Q: What does ML-r2SCAN+rVV10 give for amorphous (Y2O3)0.661(La2O3)0.125(TiO2)0.214 (remark: a learned potential made the glass)?
A: The volumetric mass density is 5.19 g/cm^3.

Task: estimate the ML-r2SCAN+rVV10 result for amorphous (TiO2)0.901(Ta2O5)0.099 (remark: a learned potential made the glass).
Answer: volumetric mass density 4.83 g/cm^3